Rough figures, taken from calculations and perturbed at random

* titanium dioxide in #141, diffusion of interstitial copper, anatase, charge state +2, unpaired electrons: 1: approximate DFT (r2SCAN) Em (3D) 0.53 eV